Machine-learning estimates for known or invented materials:

We ran ML-r2SCAN with HSE06's shift on non-crystalline Zr17.7Si11.9La4.4O65.9 (remark: a learned potential made the glass; this method failed a lab check) and found that its estimated band gap energy by the Tauc method is 5.49 eV.
We ran an ML model of a dielectric-dependent hybrid+SOC on YLuO3/NaSbO3 on SrTiO3(001) (remark: this method failed a lab check) and found that its ΔE_v (YLuO3 relative to NaSbO3) is 1.25 eV.
When Au5Sn3Ag6Sc3Se3S10 [C2, #5] is calculated with ML-HSE, the optical permittivity ε_opt is 8.3.
We ran ML-r2SCAN+rVV10 with HSE06 band edges on a Ni-for-W substitution in MoWSe4 [P-6m2, #187] (remark: further charges may be stable) and found that its (0/−1) CTL above the VBM is 0.72 eV.
When non-crystalline SnS4 is calculated with ML-r2SCAN with HSE06's shift (remark: a learned potential made the glass; this method failed a lab check), the estimated band gap energy by the Tauc method is 1.58 eV.
We ran an ML model of a dielectric-dependent hybrid+SOC on the junction between CaHfO3 and BiAl0.25Sc0.75O3, pseudomorphic on KTa0.75Nb0.25O3(001) (remark: this method failed a lab check) and found that its ΔE_c (BiAl0.25Sc0.75O3 relative to CaHfO3) is -1.96 eV.
We ran ML-r²SCAN on Sc2CaBaF10 [I4/mmm, #139] (at T = 300 K) and found that its k_L (no isotope scattering) is 2.33 W/(m K).
When the FeNiFrF6(0 0 1) surface [Imma, #74] (from the bulk band edges) is calculated with ML-r2SCAN+U, the IP is 6.48 eV.